These calculated values have been blurred a little, so none is exact

With approximate hybrid DFT (HSE06), we obtain for the Sn<sub>Si</sub>–Sn<sub>Si</sub> pair in silicon (Si) an association energy (Fermi level at the conduction band minimum, positive if bound) of -0.23 eV. With approximate hybrid DFT (HSE06), we obtain for the In<sub>Hf</sub>–Cu<sub>i</sub> pair in monoclinic hafnium oxide (P2<sub>1</sub>/c) (remark: the host may rearrange around In_Hf–Cu_i(-2)) a (0/2-) charge transition level below the CBM of 0.74 eV.